Estimated by a model fitted to DFT

crystal	symmetry	system	method	remark	transition level (2+/0) above E_v [eV]
polar orthorhombic hafnium dioxide	Pca2_1	As–N defect pair (As_O–N_O)	ML-predicted HSE06	shallow levels aren't counted	2.61